Estimated by a model fitted to DFT

Calculations on diffusion of the $\mathrm{Au_{Si}}$-$\mathrm{V_{Si}}$ complex in 3C-SiC (q = +1) with surrogate r²SCAN yield a migration barrier of 4.25 eV. Calculations on diffusion of interstitial Cl in zinc-blende InP (q = +3) with ML-estimated r²SCAN yield a migration barrier of 1.55 eV. With ML-predicted HSE06, we obtain for a $\mathrm{Na_{i}}$-$\mathrm{Mn_{i}}$ pair in monoclinic ZrO$_2$ a binding energy (positive if they attract) (Mn_i(+1) + Na_i(+1) → Mn_i–Na_i(+2)) of 0.02 eV. Calculations on a $\mathrm{Cr_{i}}$-$\mathrm{C_{O}}$ pair in beta-Ga$_2$O$_3$ in C2/m with ML-estimated HSE06 yield a binding energy (positive if they attract) (between neutral defects) of 2.06 eV. Calculations on a $\mathrm{V_{Hf}}$-$\mathrm{In_{Hf}}$ pair in monoclinic HfO$_2$ in P2$_1$/c with ML-HSE06 yield a binding energy (positive if they attract) (In_Hf(-1) + v_Hf(0) → In_Hf–v_Hf(-1)) of 0.23 eV. Calculations on a $\mathrm{Sr_{Al}}$-$\mathrm{Se_{O}}$ pair in alpha-Al$_2$O$_3$ in R$\bar{3}$c with estimated HSE06 (remark: shallow levels aren't counted) yield a transition level above valence band (+3/+2) of 0.93 eV. With estimated HSE06, we obtain for a $\mathrm{Na_{i}}$-$\mathrm{Si_{O}}$ pair in monoclinic InGaZnO$_4$ in P2/m (chemically ordered alloy) (remark: shallow levels aren't counted) a transition level above valence band (+5/+3) of 1.09 eV. Calculations on a $\mathrm{F_{i}}$-$\mathrm{Be_{i}}$ pair in alpha-quartz SiO$_2$ with ML-HSE06 (remark: shallow levels aren't counted) yield a transition level above valence band (+1/-1) of 6.21 eV. Calculations on a $\mathrm{K_{i}}$-$\mathrm{Se_{Si}}$ pair in diamond cubic Si in Fd$\bar{3}$m with surrogate HSE06 (remark: shallow levels aren't counted) yield a transition level above valence band (+3/+2) of 0.01 eV. With surrogate HSE06, we obtain for a $\mathrm{K_{i}}$-$\mathrm{Pd_{C}}$ pair in cubic C in Fd$\bar{3}$m (remark: shallow levels aren't counted) a transition level above valence band (0/-1) of 3.23 eV. With estimated HSE06, we obtain for Mo on Al's site next to Na on Al's site in rhombohedral LaAlO3 in R-3c (remark: shallow levels aren't counted) a transition level above valence band (+2/+1) of 0.48 eV. With ML-HSE06, we obtain for a $\mathrm{Cr_{i}}$-$\mathrm{C_{N}}$ pair in wurtzite GaN (remark: shallow levels aren't counted) a transition level above valence band (+3/+2) of 0.19 eV. Calculations on a $\mathrm{F_{i}}$-$\mathrm{Sc_{Y}}$ pair in C-type Y$_2$O$_3$ with estimated HSE06 yield a binding energy (positive if they attract) (Sc_Y(0) + F_i(-1) → Sc_Y–F_i(-1)) of 0.12 eV. Calculations on a $\mathrm{Li_{i}}$-$\mathrm{Fe_{Zn}}$ pair in B4 ZnO with ML-predicted HSE06 yield a binding energy (positive if they attract) (between neutral defects) of 0.09 eV. Calculations on a $\mathrm{F_{i}}$-$\mathrm{Mg_{Ga}}$ pair in cubic GaAs with estimated HSE06 yield a binding energy (positive if they attract) (Mg_Ga(-1) + F_i(+1) → Mg_Ga–F_i(0)) of 0.72 eV. With estimated HSE06, we obtain for a $\mathrm{Sc_{Sn}}$-$\mathrm{Sc_{Sn}}$ pair in alpha-SnO in P4/nmm a binding energy (positive if they attract) (Sc_Sn(-1) + Sc_Sn(-1) → Sc_Sn–Sc_Sn(-2)) of -0.19 eV. Calculations on a $\mathrm{Sr_{Al}}$-$\mathrm{P_{Al}}$ pair in wurtzite AlN with ML-predicted HSE06 (remark: shallow levels aren't counted) yield a transition level above valence band (+2/+1) of 0.44 eV. With surrogate HSE06, we obtain for Ta on B's site next to interstitial Na in h-BN in P63/mmc a binding energy (positive if they attract) (Ta_B(-1) + Na_i(+1) → Ta_B–Na_i(0)) of 2.42 eV.